Estimates for ideal, clean interfaces

At the ML-r2SCAN+rVV10 level, titanium disilicide (010) [Cmcm] with a MgAu(110) [Pm-3m] overlayer shows a work of separation (WoS) of 2.09 J m-2.
At the ML-r2SCAN+rVV10 level, LaCuO3(11-20) [R-3c] with a zirconium disilicide (010) [Cmcm] overlayer shows a work of separation (WoS) of 4.7 J m-2.
According to ML-r2SCAN+rVV10, Cs2Se3(110) [Cmc2_1] with a palladium monosilicide (011) [Pnma] overlayer (remark: this method failed a lab check: work of separation) has a work of separation (WoS) of 0.85 J m-2.
According to ML-r2SCAN+rVV10, rubidium bromide (100) [Fm-3m] with a scandium monogermanide (001) [Cmcm] overlayer (remark: this method failed a lab check: work of separation) has a work of separation (WoS) of 0.47 J m-2.
At the ML-r2SCAN+rVV10 level, zinc metasilicate (110) [C2/c] with a technetium(0001) [P6_3/mmc] overlayer (remark: this method failed a lab check: work of separation) shows a work of separation (WoS) of 1.77 J m-2.
At the ML-r2SCAN+rVV10 level, Fm-3m VN(100) on I4/mmm Na4OI2(001) (remark: this method failed a lab check: work of separation) shows a work of separation (WoS) of 0.26 J m-2.
At the ML-r2SCAN+rVV10 level, strontium titanate (100) [Pm-3m] with a LaGa2(10-11) [P6/mmm] overlayer (remark: this method failed a lab check: work of separation) shows a work of separation (WoS) of 1.52 J m-2.
At the ML-r2SCAN+rVV10 level, Fd-3m LaNi2(111) on P6/mmm SrPd5(10-10) shows a work of separation (WoS) of 4.03 J m-2.
According to ML-r2SCAN+rVV10, zinc telluride (110) [F-43m] with a VTc(100) [Pm-3m] overlayer (remark: this method failed a lab check: work of separation) has a work of separation (WoS) of 2.26 J m-2.
At the ML-r2SCAN+rVV10 level, Cs2P3(111) [Fmmm] with a lanthanum oxyselenide (0001) [P-3m1] overlayer shows a work of separation (WoS) of 0.29 J m-2.
According to ML-r2SCAN+rVV10, potassium aurate (011) [Pmmm] with a lead(111) [Fm-3m] overlayer (remark: this method failed a lab check: work of separation) has a work of separation (WoS) of 0.58 J m-2.
At the ML-r2SCAN+rVV10 level, Fm-3m Pd(110) on Pm-3m AuZn(110) shows a work of separation (WoS) of 3.69 J m-2.